Neural-network predictions.

ML-r2SCAN run on Co4Ge5 (P21/m) finished: logarithmic derivative of the magnetic moment with respect to volume = 3.89
ML-r²SCAN+U+rVV10 run on Sr2MnCrGa2F12 (C2/c) finished: logarithmic derivative of the magnetic moment with respect to volume = 0.00
ML-r2SCAN run on FeCu22As7 (P321) finished: logarithmic derivative of the magnetic moment with respect to volume = 0.61
ML-r²SCAN+rVV10 run on C2H8Co3O10Se2 (P21/c) finished: logarithmic derivative of the magnetic moment with respect to volume = 0.03
ML-r²SCAN+U run on NiCoF5 (P212121) finished: logarithmic derivative of the magnetic moment with respect to volume = 0.04
ML-r2SCAN run on MnRu4Ti3 (I4/mmm) finished: logarithmic derivative of the magnetic moment with respect to volume = 0.94
ML-r2SCAN run on RuS2 (ruthenium disulphide) (Pbca) finished: logarithmic derivative of the magnetic moment with respect to volume = 1.96
ML-r2SCAN run on Cr5NiRh6 (Immm) finished: logarithmic derivative of the magnetic moment with respect to volume = 1.57